# Values estimated by a neural network for possibly hypothetical materials (not calculations)

With ML-DFT (r2SCAN), we obtain for LaMg10Zn2 [No. 215] an ε″ (interband, 1.25 eV) of 58.5.
With ML-r2SCAN+rVV10, we obtain for NbSnTe [No. 129] a F_vib(100 K) of 21.1 meV/atom.
Calculations on a (0 1 0)-oriented surface of LaAsO4 [No. 14] (from the bulk band edges) with ML-DFT (r2SCAN) yield a CBM depth below vacuum of 2.62 eV.
Calculations on GaSnNbO6 [No. 156] with ML-r2SCAN+U and HSE06 yield a max. piezo charge constant d (shear mode) of 7.9 pC/N.